Ac3LaSi4Ru4N4 [P4/nmm] by ML-r2SCAN meta-GGA -> compression modulus 149 GPa
GeSn26C27 [#216] by ML-r2SCANh -> estimated bandgap energy 1.23 eV
SbO(TaO4) [P212121], (001) surface by ML-r2SCAN meta-GGA -> ionization energy 8.24 eV
CuFeMo2O8 [#15] by ML-r2SCAN+U -> compression modulus 89 GPa
film of NbN on GaN (0001) by ML-r2SCAN with HSE06 band edges (remark: this method failed a lab check) -> n-type Schottky barrier 0.96 eV
Cr(110) on SnO(001) (litharge structure) by ML-r2SCAN+rVV10 with HSE06 band edges -> n-type Schottky barrier -0.18 eV
Ni3P2O8 [#164], temp. 300 K by ML-r2SCAN+rVV10 -> κ_lat without phonon-isotope scattering 8.7 W/(m·K)
SrGa(BO3)H2 [P-62c], (11-24) surface by ML-r2SCAN meta-GGA -> surface energy σ 0.80 J/m²
NaP3O9 [#65] by ML-r2SCAN meta-GGA -> electron effective mass m* 1.43 m_e
(105)-oriented Ti4CN surface [#74] by ML-RPBE -> ΔE_CO* (RPBE) -3.29 eV
(001)-oriented La2OsO5 surface [#87], from the bulk band edges by ML-r2SCAN meta-GGA -> ionization energy 4.30 eV
R-3m MoB2(10-14) on Fm-3m InTe(100) by ML-r2SCAN+rVV10 (remark: this method failed a lab check) -> work of interfacial separation 1.45 J/m²
β-In0.5Ga1.5O3–β-Al1.5In0.25Ga0.25O3 heterointerface on a (001) β-Ga2O3 substrate by an ML model of a dielectric-dependent hybrid + SOC (remark: this method failed a lab check) -> valence band step from β-Al1.5In0.25Ga0.25O3 to β-In0.5Ga1.5O3 0.43 eV
BaCaB2C8 [#107] by ML-r2SCAN meta-GGA -> intrinsic resistivity at 300 K 15.2 uOhm cm
film of ErH2 on InAlAs2 (001) by ML-r2SCAN with HSE06 band edges (remark: this method failed a lab check; 4f levels left out) -> n-type Schottky barrier 0.22 eV
Ca4TaVN6 [#107] by ML-HSE06 hybrid DFT -> optical dielectric constant 6.82
K35BeAg7P16 [#164] by ML-HSE06 hybrid DFT -> estimated bandgap energy 1.05 eV
(0001)-oriented NdCoGe3 surface [#163] by an ML model of the study of adsorption in HSE06 (starting from r2SCAN's structures) -> O adsorption energy (HSE06) -0.61 eV
Mg5Pd5Ru4Pt6O30 [#65] by ML-r2SCAN+U -> shear modulus 74 GPa
ZnVO3 [#2] by ML-HSE06 hybrid DFT -> optical dielectric constant 4.95
NiPd5S8 [#216] by ML-r2SCAN meta-GGA -> shear modulus 27.4 GPa
amorphous La48Al26Si21Ti5 oxide by ML-HSE06 hybrid DFT (remark: a learned potential made the glass) -> estimated band gap Eg including band-tail states 5.22 eV
FeCoSiB metallic glass (atomic ratio Fe:Co:Si:B = 75:7:5:13) by ML-r2SCAN meta-GGA (remark: a learned potential made the glass) -> energy of formation from the elements 0.02 eV atom⁻¹
body-centered tetragonal In (101)/cubic GaSb (100) interface by ML-r2SCAN+rVV10 with HSE06 band edges (remark: this method failed a lab check) -> n-type Schottky barrier 0.59 eV